Machine-learning estimates, not calculations

estimated r²SCAN+rVV10 run on tetragonal TiAl₃(112)/cubic TaIr₃(100) stack finished: work per unit area to separate the interface into two free surfaces = 5.2 J m⁻²
estimated r²SCAN+rVV10 run on monoclinic TaAs₂(101̄)/B2 TbZn(100) stack finished: work per unit area to separate the interface into two free surfaces = 3.08 J m⁻²